ML estimates for possibly hypothetical materials (not calculations)

When the (10-13) surface plane of ScZr2Co3 (space group P-3m1) is calculated with an ML model of the study of adsorption in HSE06 (starting from r2SCAN's structures), the OH adsorption energy (HSE06) is -2.2 eV. When the (121) surface plane of ordered HoGe0.75Si0.25 (space group Pmm2) is calculated with ML-RPBE, the hydrogen adsorption energy calculated with the RPBE functional is -0.2 eV. When the (10-3) surface of Sc13Os9Te3 (space group P21/m) is calculated with ML-DFT-r2SCAN, the r2SCAN E_ad(OH) is -2.4 eV. We ran an ML model of the study of adsorption in HSE06+D4 (starting from r2SCAN+rVV10's structures) on the (311) surface plane of CdZn2S3 (space group Fdd2) and found that its S adsorption energy (HSE06+D4) is 0.8 eV. When the (10-11) surface plane of HoCo6Ge6 (space group P6/mmm) is calculated with ML-RPBE, the E_ads of SH (RPBE) is -1.0 eV. When the (021) surface plane of O5Ag3Ga2 (space group Cmmm) is calculated with an ML model of the study of adsorption in HSE06+D4 (starting from r2SCAN's structures), the energy of adsorption of CO from the D4-corrected HSE06 hybrid functional is -1.1 eV. We ran ML-RPBE on the (110) surface of BeSi2 (space group I4/mcm) and found that its hydrogen adsorption energy calculated with the RPBE functional is -0.2 eV. We ran ML-DFT-r2SCAN on the (121) surface plane of ScClGe2 (space group Immm) and found that its r2SCAN E_ad(CO) is -0.7 eV. We ran ML-DFT-r2SCAN on the (103) surface plane of Sc3In2Ga (space group P4/mmm) and found that its E_ads(H) from r2SCAN is -0.9 eV. When the (210) surface plane of YAuSi (space group Pnma) is calculated with ML-DFT-r2SCAN, the E_ads(O) from r2SCAN is -1.9 eV. We ran ML-RPBE on the (010) surface of La2Ti4Si3N9 (space group I222) and found that its carbon adsorption energy calculated with the RPBE functional is 2.7 eV. When the (001) surface of Ga2Be (space group Pnma) is calculated with ML-RPBE, the E_ads of OH (RPBE) is -0.4 eV. We ran ML-RPBE on the (010) surface plane of ZrCo2Ru3 (space group Cmmm) and found that its nitrogen adsorption energy calculated with the RPBE functional is -1.1 eV. We ran ML-DFT-r2SCAN on the (02-3) surface plane of In5IrSi3O15 (space group P-1) and found that its E_ads(H) from r2SCAN is -1.1 eV. We ran ML-RPBE on the (211) surface of Ta4FeGa (space group P4/mcc) and found that its oxygen adsorption energy calculated with the RPBE functional is -2.5 eV. When the (0001) surface plane of Ce2HoB6Bi3 (space group R-3m) is calculated with ML-RPBE, the nitrogen adsorption energy calculated with the RPBE functional is 1.2 eV. We ran an ML model of the study of adsorption in HSE06 (starting from r2SCAN's structures) on the (105) surface plane of Mn3Pd4Ga (space group I4/mmm) and found that its H adsorption energy (HSE06) is -0.5 eV. We ran an ML model of the study of adsorption in HSE06+D4 (starting from r2SCAN's structures) on the (100) surface of Y2HfInN (space group P4/mmm) and found that its N adsorption energy (HSE06+D4) is -3.2 eV. We ran ML-RPBE on the (112) surface plane of LaFeCoAs2 (space group I-4m2) and found that its E_ads of CO (RPBE) is -1.4 eV. We ran ML-DFT-r2SCAN on the (321) surface of V3ZnC (space group I4/m) and found that its E_ads(O) from r2SCAN is -2.8 eV. When the (100) surface of CuGa2S4 (space group Fd-3m) is calculated with ML-RPBE, the E_ads of CO (RPBE) is -0.3 eV. When the (110) surface of VPt7Ge2 (space group I4/mmm) is calculated with an ML model of the study of adsorption in HSE06 (starting from r2SCAN's structures), the OH adsorption energy (HSE06) is -0.4 eV. We ran an ML model of the study of adsorption in HSE06+D4 (starting from r2SCAN+rVV10's structures) on the (0001) surface plane of NbTe2 (space group P-3m1) and found that its energy of adsorption of CO from the D4-corrected HSE06 hybrid functional is -0.2 eV. When the (110) surface of WPd4Sn4 (space group I4/mmm) is calculated with an ML model of the study of adsorption in HSE06 (starting from r2SCAN's structures), the CO adsorption energy (HSE06) is -1.2 eV. When the (10-10) surface of Ti28Ag12Si2C21 (space group P-3) is calculated with an ML model of the study of adsorption in HSE06+D4 (starting from r2SCAN+rVV10's structures), the energy of adsorption of CO from the D4-corrected HSE06 hybrid functional is -2.4 eV. We ran an ML model of the study of adsorption in HSE06 (starting from r2SCAN's structures) on the (107) surface plane of Ni14ZnAl (space group I4/mmm) and found that its H adsorption energy (HSE06) is -0.8 eV. We ran ML-DFT-r2SCAN on the (210) surface plane of ZrPdZn (space group Pnma) and found that its E_ads(H) from r2SCAN is -0.7 eV. When the (010) surface plane of Ga2AlAs3 (space group Pmn21) is calculated with ML-RPBE, the oxygen adsorption energy calculated with the RPBE functional is 1.2 eV. When the (0001) surface plane of Hf4PbB7 (space group P-6m2) is calculated with ML-RPBE, the E_ads of OH (RPBE) is 0.5 eV. We ran ML-DFT-r2SCAN on the (112) surface of Ni12Pd21Au7 (space group Imm2) and found that its E_ads(H) from r2SCAN is -0.6 eV. We ran an ML model of the study of adsorption in HSE06 (starting from r2SCAN+rVV10's structures) on the (11-20) surface of Cr4InAlC2 (space group P-6m2) and found that its H adsorption energy (HSE06) is -0.6 eV. When the (010) surface plane of Cu2BeO3 (space group Immm) is calculated with ML-DFT-r2SCAN, the r2SCAN E_ad(OH) is 1.0 eV.